NiAlS2 (I212121), Ni vacancy, in the growth that favours it most / ML-r²SCAN with HSE06 band edges (remark: further charges may be stable) / formation energy for E_F in the middle of the band gap: 0.2 eV